Machine-learning estimates for known or invented materials (not simulated directly)

Q: What does ML-r²SCAN+rVV10 give for glassy Ta–La–Ge–O (23.9 at.% Ta, 3.3 at.% La, 2.7 at.% Ge and 70.1 at.% O) (remark: a learned potential made the glass)?
A: The per-atom formation energy is -3.01 eV per atom.

Task: estimate the ML-r²SCAN result for melt-quenched amorphous WNiTi (atomic ratio W:Ni:Ti = 42:37:21) (remark: a learned potential made the glass).
Answer: per-atom formation energy 0.08 eV per atom

Q: What does ML-r²SCAN+rVV10 give for glassy Zn–Mg–Ga–In–O (34.8 at.% Zn, 6.8 at.% Mg, 4.8 at.% Ga, 1.9 at.% In and 51.7 at.% O) (remark: a learned potential made the glass)?
A: The per-atom formation energy is -1.77 eV per atom.

Task: estimate the ML-r²SCAN+rVV10 result for amorphous Si62Ni21Zn17 oxynitride with 39% N (remark: a learned potential made the glass).
Answer: per-atom formation energy -1.85 eV per atom

Task: estimate the ML-r²SCAN+rVV10 result for glassy Si–Al–O–N (30.5 at.% Si, 10.7 at.% Al, 22.3 at.% O and 36.5 at.% N) (remark: a learned potential made the glass).
Answer: per-atom formation energy -1.78 eV per atom

Q: What does ML-r²SCAN+rVV10 give for glassy Na–Si–W–O (31.5 at.% Na, 9.4 at.% Si, 6.1 at.% W and 52.9 at.% O) (remark: a learned potential made the glass)?
A: The per-atom formation energy is -2.40 eV per atom.

Q: What does ML-r²SCAN+rVV10 give for amorphous Al22Se68S10 (remark: a learned potential made the glass)?
A: The per-atom formation energy is -0.40 eV per atom.

Q: What does ML-r²SCAN+rVV10 give for glassy GeSiAsSe (atomic ratio Ge:Si:As:Se = 12:23:37:28) (remark: a learned potential made the glass)?
A: The per-atom formation energy is -0.08 eV per atom.

Task: estimate the ML-r²SCAN+rVV10 result for glassy SiN:H (35 at.% Si, 42 at.% N and 23 at.% H, mass density 2.465 g cm⁻³) (remark: a learned potential made the glass).
Answer: per-atom formation energy -0.80 eV per atom

Task: estimate the ML-r²SCAN+rVV10 result for amorphous Zr47La40Co13 oxide (remark: a learned potential made the glass).
Answer: per-atom formation energy -3.54 eV per atom

Q: What does ML-r²SCAN+rVV10 give for glassy Nb–W–Ge–O (19.2 at.% Nb, 5.6 at.% W, 3.4 at.% Ge and 71.8 at.% O) (remark: a learned potential made the glass)?
A: The per-atom formation energy is -2.56 eV per atom.

Task: estimate the ML-r²SCAN+rVV10 result for glassy FeSiO (atomic ratio Fe:Si:O = 25:68:7, mass density 2.295 g cm⁻³) (remark: a learned potential made the glass).
Answer: per-atom formation energy -0.12 eV per atom

Q: What does ML-r²SCAN+rVV10 give for amorphous Ge35Si25S26Te14 (remark: a learned potential made the glass)?
A: The per-atom formation energy is -0.09 eV per atom.

Q: What does ML-r²SCAN+rVV10 give for amorphous Y45Ge35Na15Bi5 oxide (remark: a learned potential made the glass)?
A: The per-atom formation energy is -2.79 eV per atom.

Q: What does ML-r²SCAN+rVV10 give for amorphous Si21In79 (remark: a learned potential made the glass)?
A: The per-atom formation energy is 0.10 eV per atom.

Task: estimate the ML-r²SCAN+rVV10 result for glassy Ga–Ta–O (24.1 at.% Ga, 11.3 at.% Ta and 64.5 at.% O) (remark: a learned potential made the glass).
Answer: per-atom formation energy -2.39 eV per atom

Task: estimate the ML-r²SCAN+rVV10 result for amorphous Zr77Si23 oxide (remark: a learned potential made the glass).
Answer: per-atom formation energy -3.49 eV per atom

Task: estimate the ML-r²SCAN+rVV10 result for glassy Si–Na–O (27.2 at.% Si, 12.2 at.% Na and 60.6 at.% O) (remark: a learned potential made the glass).
Answer: per-atom formation energy -2.82 eV per atom

Task: estimate the ML-r²SCAN+rVV10 result for amorphous Hf38C36Y26 oxide (remark: a learned potential made the glass).
Answer: per-atom formation energy -3.29 eV per atom

Task: estimate the ML-r²SCAN+rVV10 result for glassy In–Sn–Al–O (21.6 at.% In, 10.2 at.% Sn, 6.1 at.% Al and 62 at.% O) (remark: a learned potential made the glass).
Answer: per-atom formation energy -1.99 eV per atom

Task: estimate the ML-r²SCAN+rVV10 result for glassy Si–Ca–O–N (28.4 at.% Si, 14.6 at.% Ca, 28.5 at.% O and 28.5 at.% N) (remark: a learned potential made the glass).
Answer: per-atom formation energy -2.17 eV per atom

Task: estimate the ML-r²SCAN result for glassy FePN (atomic ratio Fe:P:N = 77:15:8) (remark: a learned potential made the glass).
Answer: per-atom formation energy -0.06 eV per atom

Task: estimate the ML-r²SCAN+rVV10 result for amorphous Ti60W40 oxynitride with 24% N (remark: a learned potential made the glass).
Answer: per-atom formation energy -2.42 eV per atom

Task: estimate the ML-r²SCAN+rVV10 result for amorphous Si56Cu31Mg13 oxide (remark: a learned potential made the glass).
Answer: per-atom formation energy -2.58 eV per atom